# A fitted model's guesses for possibly hypothetical materials (not simulated directly)

[ML-r²SCAN+rVV10] P in Cmce, dilute Cu solute: solution energy E_sol (elemental solute reference) = 1.0 eV